At the ML-r2SCAN with HSE06 band edges level, the Cl_O defect in CaGe4O9 [C2] (in the growth environment that most promotes this defect) (remark: further charges may be stable) shows a formation energy with the Fermi level at midgap of 0.80 eV.
At the ML-r2SCAN meta-GGA level, a (201)-oriented surface of Gd4NiTe2 [Pnma] shows a γ_surf of 0.77 J m⁻².